Estimated by a model fitted to DFT

Within ML-r2SCAN+rVV10, a Ti<sub>3</sub>Al(0001)/Mo<sub>2</sub>N(001) stack is found to have a work of separation of 4.1 J/m².
Within ML-r2SCAN+rVV10, a HoTl(111)/Ta<sub>2</sub>O<sub>5</sub>(110) stack (remark: this method failed a lab check: work of separation) is found to have a work of separation of 2.23 J/m².
Within ML-r2SCAN+rVV10, a MgCN<sub>2</sub>(01-12)/CdP<sub>2</sub>(110) stack is found to have a work of separation of 0.45 J/m².
Within ML-r2SCAN+rVV10, a Zr<sub>3</sub>Si(110)/YPt<sub>2</sub>(110) stack is found to have a work of separation of 4.18 J/m².
a NdS(100)/RbN<sub>3</sub>(112) stack was studied in ML-r2SCAN+rVV10 (remark: this method failed a lab check: work of separation), where its work of separation equals 0.67 J/m².
Within ML-r2SCAN+rVV10, a Ho(10-10)/Ti<sub>2</sub>AlC(0001) stack is found to have a work of separation of 3.07 J/m².
Within ML-r2SCAN+rVV10, a MnBi(10-10)/YMg(110) stack is found to have a work of separation of 1.69 J/m².
Within ML-r2SCAN+rVV10, P63/mcm Sc5Ge3(10-11) on I4/mmm Gd2BiO2(103) is found to have a work of separation of 1.96 J/m².
a Lu(10-10)/fcc Co(111) stack was studied in ML-r2SCAN+rVV10, where its work of separation equals 3.77 J/m².
Within ML-r2SCAN+rVV10, a Ni(111)/Y<sub>2</sub>C<sub>3</sub>(110) stack is found to have a work of separation of 2.74 J/m².
Within ML-r2SCAN+rVV10, an InP(110)/CuGaSe<sub>2</sub>(101) stack is found to have a work of separation of 0.65 J/m².
Within ML-r2SCAN+rVV10, a Co(0001) coating on CaTiO<sub>3</sub>(100) (remark: this method failed a lab check: a work of adhesion's change between two substrates) is found to have a work of separation of 1.29 J/m².
Within ML-r2SCAN+rVV10, a Bi<sub>2</sub>Ru<sub>2</sub>O<sub>7</sub>(110)/FeRh(110) stack is found to have a work of separation of 3.01 J/m².
a Ge(110)/Ba<sub>2</sub>CaWO<sub>6</sub>(112) stack was studied in ML-r2SCAN+rVV10, where its work of separation equals 1.25 J/m².
Within ML-r2SCAN+rVV10, a RuO<sub>2</sub>(100)/TaB(001) stack is found to have a work of separation of 4.15 J/m².
Within ML-r2SCAN+rVV10, a PtAl(110)/NbP(103) stack is found to have a work of separation of 2.51 J/m².